Formula & Space group & System & Theory & Remark & Result \\
\hline
Tl2FeO2 & Pbam & - & ML-hybrid DFT (HSE06) & - & energy of formation -0.89 eV/atom \\
Ca2PI & R-3m & - & ML-r²SCAN+rVV10 & without LO-TO splitting & top optical phonon 288 cm-1 \\
YZrNiPo2Ir & Cmm2 & - & ML-DFT (r2SCAN) & - & shear modulus 41.2 GPa \\
ReHo3B7 & Cmcm & - & ML-DFT (r2SCAN) & - & plasma frequency 1.85 eV \\
BaCa4Pd & P21/m & - & ML-DFT (r2SCAN) & - & shear modulus 8.5 GPa \\
ZnCuAsS3 & Cc & - & ML-hybrid DFT (HSE06) & - & electronic permittivity 7.26 \\
Al2IrLi(021) slab & Cc & - & ML-RPBE & - & adsorption energy of CO by RPBE -1.26 eV \\
SnBe2GeP4 & P2221 & Sn vacancy migration, ion charge: 2, path: the easiest & ML-r²SCAN+rVV10 on a learned potential's paths & - & migration barrier 1.68 eV \\
RhAgTlF6 & P312 & - & ML-DFT (r2SCAN) & - & predicted band gap 0.04 eV \\
crystalline Mo3NbN4 on amorphous Al2O3 & - & - & ML-DFT (r2SCAN) & a learned potential made the glass; this method failed a lab check & effective work function 3.59 eV \\
Os2B5Al & Cmm2 & - & ML-hybrid DFT (HSE06) & - & predicted band gap 0.00 eV \\
Hf solute in Ru at 500 K & - & - & ML-DFT (r2SCAN) & - & free energy of segregation to grain boundaries -0.48 eV \\
Sc5MgLu5Ca2SiO22 & P-1 & - & ML-DFT (r2SCAN) & without LO-TO splitting & top optical phonon 869 cm-1 \\
interface between Be(0001) and SiO2(101) (α-cristobalite type) & - & - & ML-r²SCAN+rVV10 with HSE06 band edges & - & electron barrier 4.52 eV \\
MgSO4·H2O & C2/c & F_O, in the growth that favours it most & ML-r²SCAN with HSE06 band edges & further charges may be stable & formation energy with Fermi level in mid gap 1.83 eV \\
Ba0.5Ca0.5HfO3/BiAl0.25Sc0.75O3 on K0.5Ag0.5NbO3(001) & - & - & an ML model of a dielectric-dependent hybrid + SOC & this method failed a lab check & electron barrier from the first layer into the second -1.15 eV \\